formula; functional; remark; W_sep [J m⁻²]
Ag2BaS2 (0001) (P-3m1)/HfZrO4 (001) (P21) [ferroelectric hafnia (100)] stack; ML-r2SCAN+rVV10; this method failed a lab check; 0.57
Fm-3m SnTe(111) on I-42d AgAlS2(101); ML-r2SCAN+rVV10; this method failed a lab check; 0.53
BaTiO3 (100) (Amm2)/Ag3TaS4 (100) (P-43m) stack; ML-r2SCAN+rVV10; this method failed a lab check; 0.81
C2/m Ni3Sn4(100) on P21/m ScTe3(001); ML-r2SCAN+rVV10; this method failed a lab check; 1.51
PrMg (100) (Pm-3m)/Ru (10-10) (P63/mmc) stack, coincidence cell 2; ML-r2SCAN+rVV10; this method failed a lab check; 3.65
ZnAs (001) (Pbca)/Ta2C (0001) (P-3m1) stack, coincidence cell 4; ML-r2SCAN+rVV10; this method failed a lab check; 3.07
Co (111) (Fm-3m)/6H SiC (10-10) stack; ML-r2SCAN+rVV10; this method failed a lab check; 3.73
SrSn2As2 (0001) (R-3m)/Ba3V2O8 (01-12) (R-3m) stack; ML-r2SCAN+rVV10; this method failed a lab check; 0.38
LaMg3 (111) (Fm-3m)/Ca2PI (0001) (R-3m) stack, coincidence cell 2; ML-r2SCAN+rVV10; this method failed a lab check; 0.44
Ag2GeS3 (100) (Cmc21)/Cs2SnCl6 (111) (Fm-3m) stack; ML-r2SCAN+rVV10; this method failed a lab check; 0.23
Pm-3m LiTl(110) on P-1 Ca2V2O7(001); ML-r2SCAN+rVV10; this method failed a lab check; 0.89
P21/c Co2Al9(101) on Pm-3m NdHg(110); ML-r2SCAN+rVV10; this method failed a lab check; 2.28
TiC (100) (Fm-3m)/TbVO4 (100) (I41/amd) stack; ML-r2SCAN+rVV10; this method failed a lab check; 0.78
P4/nmm PrSF(001) on Pbcn MgNb2O6(010); ML-r2SCAN+rVV10; this method failed a lab check; 1.07
Bi4Te3 (10-14) (R-3m)/Cu2CdSiS4 (010) (Pmn21) stack; ML-r2SCAN+rVV10; this method failed a lab check; 0.35
CoS2 (100) (Pa-3)/Co2MnSn (100) (Fm-3m) stack; ML-r2SCAN+rVV10; this method failed a lab check; 3.08
CdSe (10-10) (P63mc)/Ga2AsP (100) (P-4m2) [zincblende (110)] stack, coincidence cell 2; ML-r2SCAN+rVV10; this method failed a lab check; 0.57
Bi2Te3 (0001) (R-3m)/InF3 (01-12) (R-3c) stack; ML-r2SCAN+rVV10; this method failed a lab check; 0.23
CrSi2 (10-10) (P6222)/BN (0001) (P63/mmc) stack; ML-r2SCAN+rVV10; this method failed a lab check; 0.57
TaS2 (0001) (P63/mmc)/SnO (001) (P4/nmm) stack; ML-r2SCAN+rVV10; this method failed a lab check; 0.47
HgIn (01-12) (R-3m)/Cs2HgO2 (001) (I4/mmm) stack; ML-r2SCAN+rVV10; this method failed a lab check; 0.30
BaWO4 (001) (I41/a)/Ba3TiS5 (001) (I4/mcm) stack; ML-r2SCAN+rVV10; this method failed a lab check; 0.73
V2AlC (10-10) (P63/mmc)/SiO2 (10-10) (P3221) stack; ML-r2SCAN+rVV10; this method failed a lab check; 2.20
AlInP2 (001) (P-4m2) [zincblende (100)]/Bi2SiO5 (110) (Cmc21) stack, coincidence cell 3; ML-r2SCAN+rVV10; this method failed a lab check; 1.17
Ag (111) (Fm-3m)/K2PtCl6 (111) (Fm-3m) stack; ML-r2SCAN+rVV10; this method failed a lab check; 0.61
P-3m1 Ni2In3(0001) on P21/m V2O5(001); ML-r2SCAN+rVV10; this method failed a lab check; 1.23
P63/mmc MoSe2(0001) on Pmc21 AlGaN2(110) [wurtzite (10-10)]; ML-r2SCAN+rVV10; this method failed a lab check; 0.44
Pt6Si5 (001) (P21/m)/BiOF (001) (P4/nmm) stack, coincidence cell 2; ML-r2SCAN+rVV10; this method failed a lab check; 0.87
Pd7Se4 (110) (P21212)/CaGe2O5 (10-1) (P-1) stack; ML-r2SCAN+rVV10; this method failed a lab check; 1.06
Bi (0001) (R-3m)/Mo2N (001) (I41/amd) stack; ML-r2SCAN+rVV10; this method failed a lab check; 1.41
Nb3Pt (110) (Pm-3n)/LaCuOS (102) (P4/nmm) stack, coincidence cell 2; ML-r2SCAN+rVV10; this method failed a lab check; 2.50
P21/m HfS3(001) on P2/c MgWO4(110); ML-r2SCAN+rVV10; this method failed a lab check; 0.29